Machine-learning estimates for known or invented materials (not simulated directly):

When melt-quenched amorphous Zr0.5Al0.33Hf0.17O1.84 is calculated with ML-r²SCAN+rVV10 (remark: a learned potential made the glass), the formation energy E_f is -3.55 eV/atom.
When SrBiCu2 (#51) is calculated with ML-r2SCAN, the estimated band gap is 0.00 eV.
We ran ML-r²SCAN+rVV10 with HSE06 band edges on a tetragonal PbTiO3(100)/SiC(110) (F-43m) junction and found that its valence-band offset (PbTiO3 minus SiC) is -1.24 eV.
When hexagonal LaZn5(0001) on top of cubic Si(111), lattice match 2 is calculated with ML-r²SCAN+rVV10 (remark: this method failed a lab check), the W_sep is 2.71 J m-2.
We ran an ML model of a learned potential on melt-quenched amorphous Ge0.07As0.38Te0.33S0.22 and found that its mass density is 4.48 g/cc.
When Ag2Si (#140) is calculated with ML-PBEsol with spin–orbit coupling, the room-temperature resistivity is 14.3 micro-ohm cm.
When a eulytite-type Bi4Ge3O12(110)/rhombohedral LiTaO3(11-20) junction is calculated with ML-r²SCAN+rVV10 with HSE06 band edges, the valence-band offset (Bi4Ge3O12 minus LiTaO3) is 0.60 eV.
When Cl on S's site in Cu3VS4 (P-43m) is calculated with ML-HSE06 (remark: further charges may be stable), the (+/0) thermodynamic transition level above the valence band edge is 0.43 eV.
We ran ML-r²SCAN+rVV10 with HSE06 band edges on Au(111) on Y2Si2O7(111) (thortveitite type) and found that its n-SBH is 3.40 eV.
When Rb2Cd2O3 (#12) is calculated with ML-r2SCAN, the modulus of rigidity is 17.4 GPa.
When GdIn13Se21 (#143) is calculated with ML-r²SCAN+rVV10, the formation enthalpy is -0.74 eV/atom.
We ran ML-DD-RSH-CAM on Nb vacancy in NbAlGeS4 (I-4) (remark: further charges may be stable) and found that its (0/-) thermodynamic transition level above the valence band edge is 0.52 eV.
When ScIr6Si4 (#187) is calculated with ML-r²SCAN, quasi-harmonic to first order, the direction-averaged linear expansion coefficient αL(300 K) computed with the r2SCAN functional is 6.8 ×10⁻⁶ K⁻¹.
When MgHg2CdS4 (001) (#121) (from the bulk band edges) is calculated with ML-r²SCAN+rVV10, the ionization potential (IP) is 6.04 eV.
When MnSi on amorphous Al2O3 is calculated with ML-r2SCAN (remark: a learned potential made the glass; this method failed a lab check), the effective work function (EWF) is 4.30 eV.
When SnPa2ZrP4 (#166) is calculated with ML-r2SCAN, the modulus of rigidity is 46.4 GPa.